Estimated by a model fitted to DFT

At the ML-r2SCAN level, Y_Ni–V_Ni pair in Ni (fcc) shows a long-range migration barrier of 1.49 eV.
At the ML-HSE06 level, indium on the silicon site next to tin substituting for silicon in orthorhombic Si2N2O shows a binding energy of the +1 complex of 0.15 eV.
At the estimated HSE06 level, As interstitial in the -1 charge state in Y3Al5O12 (garnet) shows a migration barrier of 0.96 eV.
According to surrogate HSE06, the O_Si-S_Si complex in silicon (remark: shallow levels aren't counted) has a location of ε(+2/+1) above the valence band edge of 0.44 eV.